(001) FeHgSCl surface (space group Pmma, #51), from the bulk band edges | ML-r2SCAN+rVV10 | ionization potential 5.84 eV